# A fitted model's guesses for materials that may not exist

Task: estimate the ML-r²SCAN result for the LaZr$_{3}$Pb$_{4}$(101) surface (space group No. 139).
Answer: vacuum work function 3.74 eV

Q: What does ML-r²SCAN give for amorphous Ti41Al39Ta20 oxide (remark: a learned potential made the glass)?
A: The ε(0) is 17.3.

Task: estimate the ML-r²SCAN result for CaIr$_{3}$Bi$_{2}$ (space group No. 12).
Answer: formation energy from the elements -0.14 eV/atom

Task: estimate the ML-r²SCAN+rVV10 result for KCo(CO$_{3}$)$_{2}$ (space group No. 148).
Answer: formation energy from the elements -1.60 eV/atom